Machine-learning estimates, not calculations

compound, method, remark, work of separation [J/m²]
cubic MgAl₂O₄(111)/rhombohedral NaBiO₃(0001) junction, ML-predicted r²SCAN+rVV10, -, 2.31
TaN(11-20) (P-6m2)/tetragonal MoO₂(100) junction, ML-predicted r²SCAN+rVV10, -, 2.09
tetragonal Nb₄O₅(201)/fluorite-type HgF₂(111) junction, ML-predicted r²SCAN+rVV10, this method failed a lab check: work of separation, 3.15
L12 NbRh₃(100)/cubic NbC(100) junction, ML-predicted r²SCAN+rVV10, -, 3.67
hexagonal Ti(0001)/orthorhombic SrCaGe(100) junction, ML-predicted r²SCAN+rVV10, this method failed a lab check: work of separation, 1.46
hexagonal Nb₂GaC(0001)/orthorhombic IrSi(101) junction, ML-predicted r²SCAN+rVV10, -, 4.72
hexagonal Ti(10-11)/α-Pa(110) junction, ML-predicted r²SCAN+rVV10, -, 3.47
I41md TaP(101) on I4/mmm Y2BiO2(103), ML-predicted r²SCAN+rVV10, -, 1.53
oP₁₀-CrB₄(001)/orthorhombic BaSiO₃(001) junction, ML-predicted r²SCAN+rVV10, this method failed a lab check: work of separation, 1.45
cubic MgPd(100)/tetragonal Ta₂Si(211) junction, ML-predicted r²SCAN+rVV10, -, 3.6
tetragonal SnF₄(001)/rhombohedral MoS₂(0001) junction, ML-predicted r²SCAN+rVV10, -, 0.19
orthorhombic NiSi(001)/rhombohedral RbSmO₂(10-14) junction, ML-predicted r²SCAN+rVV10, this method failed a lab check: work of separation, 1.21
orthorhombic CaZrO₃(100)/hexagonal WSe₂(0001) junction, ML-predicted r²SCAN+rVV10, -, 0.39
rhombohedral SrSn₂As₂(0001)/orthorhombic Pd₂B(110) junction, ML-predicted r²SCAN+rVV10, -, 1.38
tetragonal WO₃(001)/β-NaN₃(01-12) junction, ML-predicted r²SCAN+rVV10, -, 0.46
orthorhombic ScGe(111)/tetragonal MnIr(110) junction, ML-predicted r²SCAN+rVV10, -, 3.52